{"formula": "platinum silicide (PtSi)", "sg": "Pnma", "case": "(001) face", "xc": "an ML model of the study of adsorption in HSE06 (starting from r2SCAN's structures)", "CO adsorption energy (HSE06) [eV]": -0.63}